ML-DD-r²SCANH with spin-orbit coupling gives orthorhombic Ca₂PbO₄ (calcium plumbate) (space group Pbam, #55) a predicted band gap Eg of 3.66 eV.

ML-DFT-r2SCAN gives Fe10Ge5Se8S12 (space group R3c) (remark: without LO-TO splitting) a top zone-centre optical mode of 378 cm^-1.

ML-r²SCAN+rVV10 with HSE06 band edges predicts that a Va_P center in monoclinic Na₁₁Mg₁₂Cd₂P₁₃ (space group P2₁, #4) (remark: further charges may be stable) has a charge-state transition level (+/0) referenced to the VBM of 1.70 eV.

an ML model of a dielectric-dependent hybrid with spin–orbit coupling gives the PbTi₀.₅Sn₀.₅O₃/strontium hafnate heterojunction, coherently strained to (001)-oriented KNb₀.₇₅Sb₀.₂₅O₃ (remark: this method failed a lab check) a band offset CBM(SrHfO₃) − CBM(PbSn₀.₅Ti₀.₅O₃) of 2.04 eV.

ML-r²SCAN+U predicts that the (201) surface plane of monoclinic BaLaMnSnO₆ (space group Cm, #8) (from the bulk band edges) has a VBM depth below vacuum of 4.14 eV.

ML-DFT-HSE06 gives rhombohedral Pb₂SiO₃(TeO₃) (space group R3, #146) an electronic part of the relative permittivity (εel) of 4.40.

ML-DFT-r2SCAN gives the (001) surface plane of tetragonal Fe₅TiZr₄ (space group P4/mmm, #123) a surface energy γ of 2.07 J m⁻².

ML-DFT-r2SCAN predicts that the Al–Mg antisite pair in monoclinic MgAlSiN₃ (space group Cc, #9) (charge: 0) has a ΔE for site exchange of a nearby atom pair of 0.85 eV.

ML-DFT-r2SCAN predicts that rhombohedral TiMnCo₄Si₂ (space group R3̄m, #166) has a bulk modulus K of 221 GPa.

ML-r²SCAN with HSE06 band edges predicts that YRh/O-terminated diamond (111) (remark: this method failed a lab check) has a barrier height ΦBn of 4.51 eV.

ML-r²SCAN+rVV10 gives monoclinic Nb₆V₄TeSe₁₉ (space group Cm, #8) a predicted band gap Eg of 0.00 eV.

ML-r²SCAN with HSE06 band edges gives lanthanum monoselenide/AlGaN₂ (0001̄) (remark: this method failed a lab check) a barrier height ΦBn of 2.37 eV.